Crystal; Functional; Remark; Effective metal work function [eV]
film of crystalline Ti3MoC4 on Al2O3, interfacial oxygen 7 nm⁻²; ML-r²SCAN; "a learned potential made the glass; this method failed a lab check"; 4.47
film of crystalline Ag3Mo on ZrO2; ML-r²SCAN; "a learned potential made the glass; this method failed a lab check"; 4.06
film of Pb3Bi on Al2O3; ML-r²SCAN; "a learned potential made the glass; this method failed a lab check"; 4.11
Re3Zr on amorphous Al2O3 with 2 O/nm² between them; ML-r²SCAN; "a learned potential made the glass; this method failed a lab check"; 4.03